| formula | functional | remark | predicted Tauc bandgap Eg [eV] |
|---|---|---|---|
| amorphous Si58Ta26Zn16 oxide | ML-r²SCAN with HSE06's shift | a learned potential made the glass; this method failed a lab check | 5.2 |
| amorphous Y40W35Ti25 oxynitride with 10% N | ML-r²SCAN with HSE06's shift | a learned potential made the glass; this method failed a lab check | 3.8 |
| amorphous Mg69Si21Sc10 oxide | ML-r²SCAN with HSE06's shift | a learned potential made the glass; this method failed a lab check | 5.4 |
| amorphous Ta65Mn23Si12 oxynitride with 34% N | ML-r²SCAN with HSE06's shift | a learned potential made the glass; this method failed a lab check | 3.4 |
| a-Hf0.58W0.42O2.42 | ML-r²SCAN with HSE06's shift | a learned potential made the glass; this method failed a lab check | 4.2 |
| a-Ti0.14Ga0.12Ge0.07Te0.67 | ML-r²SCAN with HSE06's shift | a learned potential made the glass; this method failed a lab check | 0.8 |
| amorphous Ga43In4Se53 | ML-r²SCAN with HSE06's shift | a learned potential made the glass; this method failed a lab check | 1.6 |
| a-B0.96Hf0.04O1.52 | ML-r²SCAN with HSE06's shift | a learned potential made the glass; this method failed a lab check | 7.4 |
| a-Ge0.09Te0.81Se0.1 | ML-r²SCAN with HSE06's shift | a learned potential made the glass; this method failed a lab check | 0.6 |
| amorphous Ge30As27Te31Se12 | ML-r²SCAN with HSE06's shift | a learned potential made the glass; this method failed a lab check | 0.7 |
| a-In0.28Te0.72 | ML-r²SCAN with HSE06's shift | a learned potential made the glass; this method failed a lab check | 0.8 |
| a-Ga0.31Se0.53S0.16 | ML-r²SCAN with HSE06's shift | a learned potential made the glass; this method failed a lab check | 1.6 |
| a-Si0.63B0.29Zn0.08O1.775 | ML-r²SCAN with HSE06's shift | a learned potential made the glass; this method failed a lab check | 6.6 |
| a-Ge0.18Te0.28Se0.54 | ML-r²SCAN with HSE06's shift | a learned potential made the glass; this method failed a lab check | 1.2 |
| a-As0.07Se0.11S0.82 | ML-r²SCAN with HSE06's shift | a learned potential made the glass; this method failed a lab check | 2.2 |
| a-La0.67Nb0.33O1.83 | ML-r²SCAN with HSE06's shift | a learned potential made the glass; this method failed a lab check | 4.7 |